Estimates from a network trained on simulations for known or invented materials (not calculations)

| Crystal | Symmetry | Method | Remark | Result |
|---|---|---|---|---|
| Ge10H8CuN3O2 | P2/c | ML-r2SCAN+rVV10 shifted to the HSE06 gap | - | onset of direct absorption at 10 per μm 2.8 eV |
| rhombohedral Bi (01-12)/monoclinic HgCdO2 (100) | - | ML-r2SCAN+rVV10 with HSE06 band edges | this method failed a lab check | hole barrier 1.9 eV |
| P4/mmm TiAl(001) on F-43m AlAs(110) | - | ML-r2SCAN+rVV10 | - | shortest distance across 2.6 Å |
| intermetallic Fe3Ni4Cr | P4/mmm | ML-r2SCAN | - | Young's modulus 236 GPa |
| cesium mercury chloride (CsHgCl3) | Pm-3m | ML-r2SCAN | - | Poisson ratio 0.32 |
| intermetallic La3Co2Zn | P1 | ML-r2SCAN | probably metallic, and in good metals electrons carry most of the heat | minimum lattice thermal conductivity 0.38 W/(m K) |
| orthorhombic BaZnF4 (010) on top of rhombohedral BiFeO3 (11-20) | - | ML-r2SCAN+rVV10 with HSE06 band edges | - | conduction offset (film less substrate) 1.4 eV |
| C13K10ClNO2 | P-1 | ML-r2SCAN+rVV10 | - | estimated least direct gap 2.3 eV |